{"formula": "K2RuCl6", "sg": "Fm-3m", "xc": "ML-r²SCAN+rVV10", "E(VB) − E(VB−1) in the spin channel of the valence-band maximum [eV]": 0.803}
{"formula": "La₁₂Mg₈Zn₆Ni₇Rh₂", "sg": "I2₁2₁2₁", "xc": "ML-r2SCAN", "R(450 nm) [%]": 55.0}